Within ML-r²SCAN+rVV10, Th3Ni3Sb4 (P3m1) is found to have a ΔEf of -0.90 eV/atom.
The (001) surface of Bi3Se2O (C2/m) was studied in ML-r²SCAN, where its electron work function equals 4.43 eV.
A (31-2) slab of LaTaZn (C2/m) was studied in ML-r²SCAN, where its surface energy equals 1.14 J m-2.
Within ML-HSE, K2CrAlF6 (Fm-3m) is found to have a predicted band gap of 2.04 eV.